{"formula": "Be3Co4V", "sg": "P4/mmm, tetragonal", "xc": "ML-r2SCAN meta-GGA", "imaginary part of the dielectric constant due to interband transitions at 1.5 eV": 33.7}
{"formula": "Cr21Hf3Nb14Ti8Zr4", "sg": "R-3m, rhombohedral", "xc": "ML-r2SCAN meta-GGA", "reflectivity (450 nm) [%]": 57.9}